Formula  Space group  System  Theory  Remark  Result
NiCuAgF6  P-1, triclinic  -  ML-r2SCAN+U  -  predicted band gap 0.38 eV
Mg9Rh2S12  C2/m  -  ML-r2SCAN+U  -  modulus of rigidity (G) 53 GPa
SrCoO3  P21/c  -  ML-r2SCAN, quasi-harmonic to first order  -  mean linear thermal expansion coefficient at room temperature from r2SCAN 11.3 ppm/°C
film of hexagonal manganese telluride (10-12) on trigonal selenium (10-10), fit 2  -  -  ML-r2SCAN+rVV10 with HSE06 band edges  -  valence band offset (film relative to the substrate) 0.76 eV
IrSbTe  P213, cubic  -  ML-r2SCAN  -  high-frequency dielectric constant 18.1
LiSrSF (102)  P4/nmm, tetragonal  from the bulk band edges  ML-HSE06  -  VBM depth below vacuum 5.29 eV
Ba6Sb3P  P21/c, monoclinic  -  ML-r2SCAN+rVV10  -  mh* 3.13 m_e
interface between scandium diboride and boron arsenide (001)  -  -  ML-r2SCAN  -  interface energy E_int 1.47 J/m2
Sn0.09375Ge0.90625/Ge0.375Si0.625 interface on a (001) Si0.75Ge0.25 substrate  -  -  ML-HSE06 + SOC  this method failed a lab check  conduction band offset (second layer relative to the first layer) -0.18 eV
amorphous Si-B-O-N (cation ratio Si:B = 93:7, N/(N+O) = 0.35)  -  -  ML-r2SCAN+rVV10  a learned potential made the glass  E_form -2.16 eV atom⁻¹
Ca7YCo9Si10  Pmm2  -  ML-r2SCAN  -  modulus of rigidity (G) 51 GPa
TaLaON2 (010)  P1, triclinic  -  ML-r2SCAN  -  VBM depth below vacuum 4.85 eV
Li2CdSiTe4  I-4  -  ML-HSE06+D3  -  predicted band gap 2.48 eV
Pd2TlS3  P-3m1, trigonal  -  ML-r2SCAN  -  mh* 0.67 m_e
interface between ScCu2Ga and silicon (001), with In segregated at the interface  -  -  ML-r2SCAN with HSE06 band edges  this method failed a lab check  n-type SBH 0.20 eV
ZnAg2SiSe4  I-4, tetragonal  aluminum incorporated on the zinc sublattice  ML-r2SCAN with HSE06 band edges  further charges may be stable  ε(+1/0) − Ev 1.94 eV